compound  symmetry  case  method  remark  result
Ta5As4 on β-Ga2O3(010)  -  -  ML-r2SCAN  -  interface energy E_int 0.97 J m⁻²
Pt₃Ga₂  P6₃/mmc  (0001) slab  ML-r2SCAN  -  surface energy per unit area 1.24 J m⁻²
amorphous Fe-Zr-W-Ta (15 at.% Zr, 7 at.% W and 5 at.% Ta, balance Fe)  -  -  ML-r2SCAN  a learned potential made the glass  energy of formation from the elements 0.14 eV/atom
HoMg₄Nb₆NiRu₃  Cm  -  ML-r2SCAN  -  formation energy -0.17 eV/atom
amorphous B49H24N15C12 at 1.759 g/cm³  -  -  ML-r²SCAN+rVV10  a learned potential made the glass  energy of formation from the elements -0.21 eV/atom
a-SiSrTiOx (Si:Sr:Ti = 90:7:3)  -  -  ML-HSE06  a learned potential made the glass  estimated bandgap energy with band tails included 5.00 eV
BaTaF₇  Pa-3  point defect Ti_Ta  ML-HSE06  further charges may be stable  (1-/0) CTL above the VBM 2.19 eV
titanium dioxide  Pbcn  point defect Hᵢ  ML-HSE06  further charges may be stable  (0/1+) CTL above the VBM 3.79 eV
Sr₂La₂PtZnPb₂  P-4m2  -  ML-r2SCAN  -  formation energy -0.71 eV/atom
CoSi₂ (111)/1L-MoSSe (S side down) contact  -  -  ML-r²SCAN+rVV10 with HSE06 band edges  this method failed a lab check  barrier height ΦBn 0.77 eV
SnGeS₂  Pmc2₁  -  ML-r2SCAN  -  r2SCAN electronic dielectric constant 12.0
Mn₂Sn  P6₃/mmc  Sn_Mn + Mn_Sn antisite pair, charge: 0  ML-r2SCAN  -  formation energy of a close antisite pair 1.08 eV
amorphous Hf86Al9Si5 oxide  -  -  ML-r²SCAN with HSE06's shift  a learned potential made the glass; this method failed a lab check  estimated optical band gap (Tauc) 5.56 eV
Na (110) on MgTiO₃ (10−14)  -  -  ML-r²SCAN+rVV10 with HSE06 band edges  -  barrier height ΦBn 0.51 eV
Na₂HPO₄·H₂O  P-1  -  ML-r²SCAN+rVV10  -  formation energy -1.86 eV/atom
Ba₄SrO₅  I4/m  point defect F_O  ML-HSE06  further charges may be stable  (0/1+) CTL above the VBM 3.52 eV
Zr₂₃IrN₁₂  Pmm2  -  ML-r2SCAN  -  K0 183 GPa
monoclinic MoO₂ (10-1)/La₂BiO₂ (101)  -  -  ML-r²SCAN+rVV10  this method failed a lab check  ideal work of separation 1.38 J m⁻²
CaRaAlNbO₆  F-43m  -  ML-r2SCAN  -  K0 178 GPa
Ca₃In₂Te₆  R-3m  neutral point defect Vac_Te, Te-rich chemical potentials  ML-r²SCAN+rVV10  -  E_form 1.57 eV
EuSi₂ in contact with AlN (0001)  -  -  ML-r²SCAN with HSE06 band edges  this method failed a lab check  barrier height ΦBn 1.80 eV
MnSn(BO₃)₂  R-3  -  ML-r2SCAN  -  elastic shear modulus 71 GPa
InAs/Cd0.75Mg0.25S0.5Se0.5 on InAs(001)  -  -  ML-HSE06 + spin-orbit coupling  this method failed a lab check  valence-band offset (first layer minus the second layer) 1.11 eV
amorphous calcium hafnium oxide (Ca₀.₈₇Hf₀.₁₃O₁.₁₃)  -  -  ML-r2SCAN  a learned potential made the glass  static relative permittivity εr 14.5
Cs2Ge2Se5  I-42m  (101) surface  ML-r2SCAN  -  r²SCAN adsorption energy of H 0.65 eV
Ag  P63/mmc  dilute Sc solute  ML-r2SCAN  -  solution enthalpy referenced to the pure solute element -0.44 eV
crystalline Nb3MoC4 on amorphous SiO2  -  -  ML-r2SCAN  a learned potential made the glass  unrelaxed W_sep 0.72 J m⁻²
Cd₃BiAs₃P₂  P4/m  -  ML-HSE06  -  estimated band gap 0.77 eV
amorphous tantalum aluminum oxide (Ta₀.₇₈Al₀.₂₂O₂.₂₈)  -  -  ML-r2SCAN  a learned potential made the glass  form. energy -2.93 eV/atom
HgZnSeS  R3m  -  ML-r²SCAN+rVV10  -  estimated band gap 0.47 eV
NiB8  C2/m  -  ML-r2SCAN  -  estimated band gap 0.00 eV
ZrRuSi  Pnma  (100) slab  ML-r²SCAN+rVV10  -  surface energy per unit area 2.79 J m⁻²